Machine-learning estimates, not calculations

With ML-r2SCAN+rVV10, we obtain for a film of CuZn(110) on orthorhombic perovskite-type LaInO$_3$(010) (remark: this method failed a lab check: a work of adhesion's change between two substrates) a work of separation of 2 J m⁻².
Calculations on the rhombohedral KSmS$_2$(10$\bar{1}$4)/cubic ZnGa$_2$O$_4$(100) interface with ML-r2SCAN+rVV10 yield a work of separation of 1.28 J m⁻².